Surrogate-model predictions

CsCl-type YAg(110) on top of cubic HfW2(100) | ML-predicted r2SCAN+rVV10 | work of separation: 3.4 J/m²
CoAl(110) on Nb2O5(110) (B-type pentoxide structure) | ML-predicted r2SCAN+rVV10 (remark: this method failed a lab check: a work of adhesion's change between two substrates) | work of separation: 1.2 J/m²
rhombohedral SrSn2As2(0001) on top of cubic Si(111) | ML-predicted r2SCAN+rVV10 (remark: this method failed a lab check: work of separation) | work of separation: 1.3 J/m²
Au(111) on top of CaMoO4(001) | ML-predicted r2SCAN+rVV10 (remark: this method failed a lab check: a work of adhesion's change between two substrates) | work of separation: 0.4 J/m²
cubic TaN(100) on top of cubic BP(100) | ML-predicted r2SCAN+rVV10 (remark: this method failed a lab check: work of separation) | work of separation: 3.3 J/m²
monoclinic NbAs2(20-1) on top of L12-ordered CuAu3(100) | ML-predicted r2SCAN+rVV10 | work of separation: 2.3 J/m²
RuAl(110) on top of Bi2O3(−101) | ML-predicted r2SCAN+rVV10 (remark: this method failed a lab check: a work of adhesion's change between two substrates) | work of separation: 1.5 J/m²
monoclinic TaSb2(001) on top of tetragonal InGaSb2(100) [zincblende (110)] | ML-predicted r2SCAN+rVV10 (remark: this method failed a lab check: work of separation) | work of separation: 1.5 J/m²
Fm-3m Rh(110) on Fm-3m Ag(111) | ML-predicted r2SCAN+rVV10 | work of separation: 2.8 J/m²
Li(110) on top of WC-ended W2C(110) | ML-predicted r2SCAN+rVV10 (remark: this method has passed no lab check, and failed one on pairs that react) | work of separation: 2.7 J/m²
rhombohedral NiBr2(0001) on top of trigonal BaMg2Sb2(0001) | ML-predicted r2SCAN+rVV10 | work of separation: 0.3 J/m²
P21/c Sr2B2O5(001) on P63/mmc LiO(11-20) | ML-predicted r2SCAN+rVV10 | work of separation: 1.5 J/m²